compound  symmetry  functional  least unscreened plasma energy over polarisations [eV]
ZrCr5Li6  Immm  ML-r2SCAN meta-GGA  1.54